{"compound": "Ge14 Mg4 Mn1 Pt12 Sr7", "space_group": "Pm, No. 6", "method": "ML-r2SCAN meta-GGA", "estimated bandgap [eV]": 0.00}